Surrogate-model predictions

| Compound | Method | Remark | Result |
|---|---|---|---|
| tetragonal Cr5B3(101)/hexagonal ZnO(11-20) junction | ML-estimated r²SCAN+rVV10 | this method failed a lab check: work of separation | separation work 2.78 J/m² |
| W(110) deposited on Y-ended YB2(11−21) | ML-estimated r²SCAN+rVV10 | this method has passed no lab check, and failed one on pairs that react | ideal work of separation (W_sep) 2.39 J/m² |
| tetragonal WSi2(110)/hexagonal MoC(10-11) junction | ML-estimated r²SCAN+rVV10 | - | separation work 4.29 J/m² |
| tetragonal MoSi2(101)/tetragonal Ta2Si(112) junction | ML-estimated r²SCAN+rVV10 | - | separation work 4.11 J/m² |
| tetragonal Ba2CaWO6(112)/orthorhombic LaInO3(001) junction | ML-estimated r²SCAN+rVV10 | - | separation work 2.49 J/m² |
| α2-Ti3Al(10-10)/chalcopyrite CuAlTe2(001) junction | ML-estimated r²SCAN+rVV10 | this method failed a lab check: work of separation | separation work 2.06 J/m² |
| δ-NbN(100)/marcasite-type OsSb2(101) junction | ML-estimated r²SCAN+rVV10 | this method failed a lab check: work of separation | separation work 2.1 J/m² |
| bcc V(110)/CsCl-type HoHg(110) junction | ML-estimated r²SCAN+rVV10 | - | separation work 3.03 J/m² |
| Fd-3m ZrW2(100) on P21212 Pd7Se4(010) | ML-estimated r²SCAN+rVV10 | - | separation work 4.56 J/m² |
| cubic LaH2(110)/tetragonal Sn(110) junction | ML-estimated r²SCAN+rVV10 | - | separation work 1.44 J/m² |
| tetragonal Mo5Si3(100)/α-V3S(110) junction | ML-estimated r²SCAN+rVV10 | - | separation work 4.22 J/m² |
| trigonal Zr5Te6(10-10)/fcc Rh(111) junction | ML-estimated r²SCAN+rVV10 | - | separation work 3.01 J/m² |
| perovskite Ti3AlC(100)/orthorhombic YGe3(010) junction | ML-estimated r²SCAN+rVV10 | - | separation work 2.87 J/m² |
| F-43m CdS(110) on Imma BaPbO3(100) | ML-estimated r²SCAN+rVV10 | - | separation work 1.24 J/m² |
| cubic Nb3Al2C(100)/monoclinic TaON(100) junction | ML-estimated r²SCAN+rVV10 | this method failed a lab check: work of separation | separation work 2.53 J/m² |
| tetragonal FePt(001)/cubic Co2MnSi(111) junction | ML-estimated r²SCAN+rVV10 | - | separation work 4.84 J/m² |
| tetragonal TiGa3(112)/hexagonal PtSb(10-10) junction | ML-estimated r²SCAN+rVV10 | - | separation work 1.65 J/m² |
| rock-salt HoAs(100)/cubic ZnAl2O4(100) junction | ML-estimated r²SCAN+rVV10 | this method failed a lab check: work of separation | separation work 1.9 J/m² |
| cubic Fe(100)/layered antiperovskite Na4OI2(001) junction | ML-estimated r²SCAN+rVV10 | this method failed a lab check: work of separation | separation work 0.36 J/m² |
| TiSi2(021) [Cmcm]/cubic AlP(110) junction | ML-estimated r²SCAN+rVV10 | this method failed a lab check: work of separation | separation work 1.39 J/m² |
| α2-Ti3Al(0001)/L12 NbRh3(111) junction | ML-estimated r²SCAN+rVV10 | - | separation work 5.56 J/m² |
| Ta(110) on LiTaO3(11−20) (lithium niobate structure) | ML-estimated r²SCAN+rVV10 | this method failed a lab check: a work of adhesion's change between two substrates | ideal work of separation (W_sep) 2.62 J/m² |
| hexagonal Mn5Ge3(10-10)/cubic SrTl(111) junction | ML-estimated r²SCAN+rVV10 | - | separation work 1.58 J/m² |
| hexagonal TaB2(0001)/D03 LaMg3(111) junction | ML-estimated r²SCAN+rVV10 | - | separation work 3.77 J/m² |
| fcc Ni(100)/cubic SrMg(100) junction | ML-estimated r²SCAN+rVV10 | - | separation work 2.82 J/m² |
| monoclinic Pd5B2(100)/hcp Os(0001) junction | ML-estimated r²SCAN+rVV10 | - | separation work 4.19 J/m² |
| defect chalcopyrite ZnAl2Se4(100)/α-CdP2(100) junction | ML-estimated r²SCAN+rVV10 | - | separation work 0.28 J/m² |
| tetragonal CoPt(001)/monoclinic TaTe2(20-1) junction | ML-estimated r²SCAN+rVV10 | - | separation work 1.63 J/m² |
| orthorhombic SrZnO2(001)/cubic CoAl2O4(111) junction | ML-estimated r²SCAN+rVV10 | - | separation work 1.83 J/m² |
| orthorhombic PtSi(100)/cubic CdSe(110) junction | ML-estimated r²SCAN+rVV10 | this method failed a lab check: work of separation | separation work 1.47 J/m² |
| cubic TiRu(111)/orthorhombic Ba2ZnSb2(010) junction | ML-estimated r²SCAN+rVV10 | this method failed a lab check: work of separation | separation work 1.83 J/m² |
| A-type Nd2O3(01-11)/hexagonal WSe2(0001) junction | ML-estimated r²SCAN+rVV10 | - | separation work 0.36 J/m² |